Machine-learning estimates, not calculations

crystal  functional  remark  result
FeNi3(100) [Pm-3m]/ScPd3(100) [Pm-3m]  surrogate r²SCAN+rVV10  -  work per unit area to separate the interface into two free surfaces 3.89 J/m²
VB(101) with a Pt(111) overlayer  surrogate r²SCAN+rVV10  this method has passed no lab check, and failed one on pairs that react  reversible work per unit area to separate the interface into two free surfaces 4.55 J/m²
SrHfO3(101) [Pnma]/Dy2O2Te(103) [I4/mmm]  surrogate r²SCAN+rVV10  -  work per unit area to separate the interface into two free surfaces 1.45 J/m²
Cu3Au(111) [Pm-3m]/TbZn(100) [Pm-3m]  surrogate r²SCAN+rVV10  -  work per unit area to separate the interface into two free surfaces 3.05 J/m²
LaRh2(111) [Fd-3m]/ScPt3(111) [Pm-3m]  surrogate r²SCAN+rVV10  -  work per unit area to separate the interface into two free surfaces 3.55 J/m²
KHgF3(100) [Pm-3m]/ZrO2(100) [Pca21]  surrogate r²SCAN+rVV10  -  work per unit area to separate the interface into two free surfaces 1.76 J/m²
Na3As(0001) [P63/mmc]/SrGeTeO6(0001) [P312]  surrogate r²SCAN+rVV10  -  work per unit area to separate the interface into two free surfaces 1.42 J/m²
Pnnm Pd2B(101) on P63/mmc Ti3Al(0001)  surrogate r²SCAN+rVV10  -  work per unit area to separate the interface into two free surfaces 4.39 J/m²
PrSF(001) [P4/nmm]/YCuS2(100) [Pnma]  surrogate r²SCAN+rVV10  -  work per unit area to separate the interface into two free surfaces 0.78 J/m²
Co(0001) [P63/mmc]/LaSn3(110) [Pm-3m]  surrogate r²SCAN+rVV10  -  work per unit area to separate the interface into two free surfaces 2.3 J/m²
MgCO3(10-14) [R-3c]/GeSe(100) [Pnma]  surrogate r²SCAN+rVV10  -  work per unit area to separate the interface into two free surfaces 0.31 J/m²
LaAlO3(01-12) [R-3c]/CaZnF4(001) [I41/a]  surrogate r²SCAN+rVV10  -  work per unit area to separate the interface into two free surfaces 1.79 J/m²